# Output of a DFT surrogate for possibly hypothetical materials

With ML-r²SCAN+U, we obtain for Li₆VMoO₉ [P2] (remark: without LO-TO splitting) an ω_max(Γ) of 875 cm⁻¹.
Calculations on Sr2Ca2O2SSe [P3m1] with ML-r²SCAN (remark: without LO-TO splitting) yield an ω_max(Γ) of 456 cm⁻¹.
With ML-r²SCAN+rVV10, we obtain for Al₄Bi₂Te₉ [Pnna] (remark: without LO-TO splitting) an ω_max(Γ) of 374 cm⁻¹.
Calculations on CaZn2P2 [P-3m1] with ML-r²SCAN (remark: without LO-TO splitting) yield an ω_max(Γ) of 299 cm⁻¹.
Calculations on Al₂InGaSeO₉ [P2₁] with ML-r²SCAN (remark: without LO-TO splitting) yield an ω_max(Γ) of 831 cm⁻¹.
With ML-r²SCAN+rVV10, we obtain for SbP₃Se₆ [P2₁/m] (remark: without LO-TO splitting) an ω_max(Γ) of 396 cm⁻¹.
With ML-r²SCAN, we obtain for C14H15BrINO2 [P-1] (remark: without LO-TO splitting) an ω_max(Γ) of 3146 cm⁻¹.
Calculations on K₃La₃(BO₃)₄ [P6₃mc] with ML-r²SCAN (remark: without LO-TO splitting) yield an ω_max(Γ) of 1348 cm⁻¹.